ML-r²SCAN gives Dy2CuAg [Fm-3m] a plasma frequency of 5.0 eV.